Estimates, from a fitted model

The ML-estimated mean atomic volume of CdH6Si6BrNO3 is generally given as 16.65 Å³ per atom.
Specification: ML-estimated volume per atom of CsYbV2O7, 15.48 Å^3